At the ML-r2SCAN level, Y₅BSe₄ in I4/m shows an unscreened plasma energy (minimum over polarisation directions) of 3.63 eV.
At the ML-r2SCAN level, hafnium vanadium antimonide (HfVSb) in I4/mmm shows an unscreened plasma energy (minimum over polarisation directions) of 2.43 eV.
At the ML-r2SCAN level, the Mg-Mn-Bi-Pd compound Mg₄Mn₉BiPd₄ in C2/c shows an unscreened plasma energy (minimum over polarisation directions) of 1.85 eV.
At the ML-r2SCAN level, ytterbium nickel carbide (Yb₄Ni₁₃C₄) in Cmmm shows an unscreened plasma energy (minimum over polarisation directions) of 1.30 eV.
At the ML-r2SCAN level, V2IrB in Cmcm shows an unscreened plasma energy (minimum over polarisation directions) of 2.52 eV.
At the ML-r2SCAN level, LaCo2B2C in I4/mmm shows an unscreened plasma energy (minimum over polarisation directions) of 2.31 eV.
At the ML-r2SCAN level, the V-Fe-Ir-Pt compound VFeIrPt in Pmmm shows an unscreened plasma energy (minimum over polarisation directions) of 4.36 eV.
At the ML-r2SCAN level, lanthanum indium silicide (LaInSi) in P2₁/c shows an unscreened plasma energy (minimum over polarisation directions) of 1.64 eV.
At the ML-r2SCAN level, CoAuCuGa in I-4m2 shows an unscreened plasma energy (minimum over polarisation directions) of 4.99 eV.
According to ML-r2SCAN, Sr₂CaHf₃Al₆Fe₃ in P4/mmm has an unscreened plasma energy (minimum over polarisation directions) of 1.24 eV.
According to ML-r2SCAN, Y3P2S in Immm has an unscreened plasma energy (minimum over polarisation directions) of 4.23 eV.
According to ML-r2SCAN, the Co-V-Ga compound Co₂VGa in P4/mmm has an unscreened plasma energy (minimum over polarisation directions) of 2.41 eV.
According to ML-r2SCAN, the Sr-Mg-Pt-Sn compound Sr₂MgPt₂Sn₃ in Cm has an unscreened plasma energy (minimum over polarisation directions) of 3.06 eV.
At the ML-r2SCAN level, the Pd-Pt-Al compound PdPt₃Al₄ in R3 shows an unscreened plasma energy (minimum over polarisation directions) of 2.96 eV.
According to ML-r²SCAN+rVV10, scandium copper telluride (Sc₅CuTe₄) in I4/m has an unscreened plasma energy (minimum over polarisation directions) of 1.40 eV.
At the ML-r2SCAN level, chromium iridium palladium oxide (Cr₃Ir₂Pd₆O₇) in C2/c shows an unscreened plasma energy (minimum over polarisation directions) of 1.06 eV.
According to ML-r2SCAN, Ta3Ir in P4/mmm has an unscreened plasma energy (minimum over polarisation directions) of 4.67 eV.
At the ML-r2SCAN level, Ca8La3Zn4Cu12 in I4/mmm shows an unscreened plasma energy (minimum over polarisation directions) of 2.40 eV.
According to ML-r2SCAN, the La-Ag-Zn compound LaAgZn in P6̄m2 has an unscreened plasma energy (minimum over polarisation directions) of 4.02 eV.
At the ML-r2SCAN level, LaMg5Mn3As3P2 in R32 shows an unscreened plasma energy (minimum over polarisation directions) of 0.86 eV.
At the ML-r2SCAN level, In₃₂P₃₁O in P4̄3m shows an unscreened plasma energy (minimum over polarisation directions) of 1.48 eV.
At the ML-r2SCAN level, the Nb-Ti-Mo compound Nb₈Ti₂Mo in P4mm shows an unscreened plasma energy (minimum over polarisation directions) of 4.63 eV.
At the ML-r2SCAN level, ZrTi3Rh6 in P21/m shows an unscreened plasma energy (minimum over polarisation directions) of 2.20 eV.
According to ML-r2SCAN, calcium zirconium platinum selenide (Ca₂ZrPt₄Se₃) in P4̄m2 has an unscreened plasma energy (minimum over polarisation directions) of 1.94 eV.
At the ML-r2SCAN level, the Sn-Mg-Cu compound Sn₃MgCu₂ in P4/mmm shows an unscreened plasma energy (minimum over polarisation directions) of 6.41 eV.
According to ML-r2SCAN, the Sc-Zr-Ga compound ScZr₂Ga₆ in P6/mmm has an unscreened plasma energy (minimum over polarisation directions) of 3.37 eV.
At the ML-r²SCAN+rVV10 level, Y₄BiAs₂S in P2/m shows an unscreened plasma energy (minimum over polarisation directions) of 3.41 eV.
According to ML-r2SCAN, Ti4SnC3 in P63/mmc has an unscreened plasma energy (minimum over polarisation directions) of 2.92 eV.
At the ML-r²SCAN+rVV10 level, Ti₂₅Ge₂Bi₇ in P6/mmm shows an unscreened plasma energy (minimum over polarisation directions) of 1.60 eV.
According to ML-r2SCAN, scandium palladium tin germanide (Sc₂Pd₃Sn₄Ge) in P4̄m2 has an unscreened plasma energy (minimum over polarisation directions) of 2.46 eV.
According to ML-r2SCAN, the Co-Ni compound Co₄Ni in I4/m has an unscreened plasma energy (minimum over polarisation directions) of 7.07 eV.
According to ML-r2SCAN, TmGaPd₃RhW in P4mm has an unscreened plasma energy (minimum over polarisation directions) of 3.49 eV.